Estimates, from a fitted model

Columns: ML-estimated ionisation potential [eV]; ML-estimated formation enthalpy [eV/atom]; ML-estimated heat conductivity [W/m·K]; ML-estimated band gap [eV]; ML-estimated Debye temperature θ_D [kelvins]
ZrS1.16Se0.84 = 6.58 -1.7 6.6 1.48 250
Ba(BeAs)2 = 3.82 -0.74 4.21 0.94 350
Sn0.85Zr0.15Se (Pnma) = 4.92 -0.63 0.69 0.80 210
CaSe0.4O0.6 (Fm-3m) = 5.00 -2.9 7.4 4.37 420
Ca0.99Sr0.01SnO3 = 7.45 -2.6 4.37 4.53 550
BaFeS3 = 5.23 -1.3 1.33 0.70 250
CH6OBiCl3 = 6.94 -0.63 0.72 3.18 180
Li3LaSb2 = 4.31 -0.9 2.43 0.57 300
RbBiO4S4N4 = 6.81 -0.49 1.18 2.69 200
Mg1.08Cd1.92P2 = 5.18 -0.44 2.39 1.33 290
RuS1.8032O0.1568 = 5.57 -0.71 12.9 1.34 520
Mg3MoN4 (Pmn21) = 5.44 -0.9 13.5 3.10 580
BiSe2 = 5.18 -0.26 1.05 0.72 150
RbO2Sb = 4.78 -1.7 1.55 2.96 200
ZrS1.17Se0.83 = 6.59 -1.7 6.6 1.49 250
Rb4BeAs2 = 2.74 -0.50 1.06 1.46 150
Zn1.13Sn0.87N2 = 5.58 -0.16 25.3 1.46 460
CuCNO = 6.33 -0.30 2.16 4.03 210
TeS2 = 5.83 0.00 1.79 1.82 180
ZrS1.07Se0.93 = 6.53 -1.6 6.5 1.42 240
OI3 = 6.33 -0.17 0.93 1.34 120
Ag2O5 = 7.29 0.12 5.7 1.45 260
MnGe3F8 = 7.09 -2.4 1.26 4.86 250
Cu1.65Li0.35SnS3 = 5.46 -0.55 1.81 1.19 280
GaTeBr = 6.44 -0.73 1.74 2.44 160
Cr8Fe3CoH6O19 = 5.06 -1.9 4.19 2.05 580
CeBi2Se5 = 5.73 -0.9 0.78 0.53 180
AsSSr2F6 = 6.70 -3.0 0.92 3.89 270
Cu1.9Li0.1SiSe3 = 5.66 -0.41 1.12 1.82 260
Sr3Tm2Ge5O16 = 7.28 -2.8 2.04 4.92 410
Ti2SN2 = 6.40 -1.6 8.6 1.57 610
Cu1.78Li0.22SnS3 = 5.45 -0.50 1.70 1.00 280